ML estimates

Q: What does ML-HSE06 give for AgSe$_{2}$ (P6$_{3}$/mmc)?
A: The predicted bandgap is 0.00 eV.

Task: estimate the ML-HSE06 result for Rb$_{4}$Zr$_{3}$Ti$_{3}$Te$_{14}$ (Pm$\bar{3}$m).
Answer: predicted bandgap 0.42 eV

Task: estimate the ML-HSEsol result for Y$_{2}$Ga$_{4}$TeO$_{12}$ (C2).
Answer: predicted bandgap 4.66 eV

Q: What does ML-HSE06 give for K$_{2}$SiO$_{3}$ (Cmcm)?
A: The predicted bandgap is 5.65 eV.

Q: What does ML-HSE06 give for Hf$_{6}$CN$_{2}$ (P$\bar{3}$1m)?
A: The predicted bandgap is 0.00 eV.

Q: What does ML-HSE06 give for CuZnTiO$_{4}$ (Imma)?
A: The predicted bandgap is 3.06 eV.

Q: What does ML-DD-r²SCANH with spin-orbit coupling give for C$_{9}$H$_{7}$NO$_{2}$ (P2$_{1}$)?
A: The predicted bandgap is 4.94 eV.

Task: estimate the ML-HSE06 result for CsPbPaCl$_{6}$ (P$\bar{3}$1c).
Answer: predicted bandgap 2.49 eV

Task: estimate the ML-HSE06 result for BaCaNi$_{4}$Bi$_{8}$W$_{2}$O$_{24}$ (P$\bar{1}$).
Answer: predicted bandgap 3.38 eV

Q: What does ML-HSE06 give for NiAmAtO$_{6}$ (P312)?
A: The predicted bandgap is 0.99 eV.

Q: What does ML-HSE06 give for BaNi$_{7}$Sn$_{12}$ (Im$\bar{3}$)?
A: The predicted bandgap is 0.00 eV.

Q: What does ML-HSE06 give for baghdadite (Ca$_{3}$ZrSi$_{2}$O$_{9}$)?
A: The predicted bandgap is 6.37 eV.

Q: What does ML-HSE06 give for Ni$_{3}$Pt$_{2}$ (P$\bar{1}$)?
A: The predicted bandgap is 0.00 eV.

Q: What does ML-HSE06 give for TlMnBr$_{3}$ (C2/m)?
A: The predicted bandgap is 4.11 eV.

Task: estimate the ML-evGW0 result for PtSi$_{3}$P$_{2}$ (P1).
Answer: predicted bandgap 1.01 eV

Task: estimate the ML-HSE06 result for Rb$_{2}$LiNbO$_{4}$ (Cmc2$_{1}$).
Answer: predicted bandgap 5.92 eV

Q: What does ML-HSE06 give for AgY$_{2}$F$_{7}$ (Imma)?
A: The predicted bandgap is 4.91 eV.

Q: What does ML-HSE06 give for Zn$_{2}$(NH$_{2}$)F$_{3}$ (Pmn2$_{1}$)?
A: The predicted bandgap is 5.18 eV.

Q: What does ML-HSE06 give for FeCr$_{2}$RhO$_{6}$ (C2/c)?
A: The predicted bandgap is 2.55 eV.

Q: What does ML-HSE06 give for Co$_{9}$Te$_{16}$Se$_{8}$ (R$\bar{3}$)?
A: The predicted bandgap is 0.00 eV.

Task: estimate the ML-HSE06 result for BaLa$_{17}$Sc$_{6}$O$_{36}$ (P1).
Answer: predicted bandgap 0.08 eV

Task: estimate the ML-HSE06+D3 result for CNBr (R3m).
Answer: predicted bandgap 5.96 eV

Task: estimate the ML-HSE06 result for C$_{3}$H$_{2}$K$_{2}$O$_{5}$ (P2$_{1}$/c).
Answer: predicted bandgap 6.37 eV

Task: estimate the ML-HSE06 result for PbSi$_{3}$O$_{8}$ (Cmmm).
Answer: predicted bandgap 2.88 eV